Source of all values: a machine-learned model estimating the named method's output, not calculations or measurements. Some random noise has been added.

When a pair of adjacent defects in β-Si3N4 comprising the La_Si substitutional defect and a vacancy left by a missing N atom (remark: all defects neutral) is treated with ML-HSE06, the defect-pair binding energy is 5.4 eV.
With the ML-HSE06 functional, the pair stabilization energy (energy saved by combining two neutral defects into a neutral complex) for the nearest-neighbour pair of C at a site normally held by Se and substitutional Au on the Zn site in zinc-blende ZnSe works out to about 0.9 eV.
With exchange and correlation described by ML-HSE06, the neutral-state binding energy for the Ag_i defect with substitutional Y on the Be site as its nearest neighbour in BeO is 0.5 eV.
Based on ML-HSE06, the binding energy (separated minus paired, all defects neutral) for the first-neighbour pair formed by the Pd_i defect and the As vacancy in In0.5Ga0.5As, with In and Ga in alternate (001) planes (the real alloy is mostly random) is estimated at 2.3 eV.
In the case of an interstitial Nb atom directly beside the Co-on-Sn substitution in SnO2 (P42/mnm), the pair binding strength (energy by which the neutral pair lies below its separate neutral constituents) from ML-HSE06 is about 4.9 eV.
When one Cd atom in place of a host In atom immediately neighbouring S at an interstitial site in zinc-blende InP is treated with ML-HSE06, the pair stabilization energy (energy saved by combining two neutral defects into a neutral complex) is about 0.8 eV.
The neutral-state binding energy that ML-HSE06 assigns to a defect pair in bixbyite Sc2O3 with a single Sc vacancy next to one C atom in place of a host Sc atom is 4.86 eV.
Density functional theory with ML-HSE06 puts the binding energy (drop in energy from two distant neutral defects to one neutral pair) for the 1NN complex of one N atom in place of a host O atom with the P_O substitutional defect in LaAlO3 (R-3c) at 1.0 eV.
Note that the ML-HSE06 pair stabilization energy (energy saved by combining two neutral defects into a neutral complex) for the nearest-neighbour pair of a single Mo interstitial and the Na_i defect in SnO is about 0.1 eV.
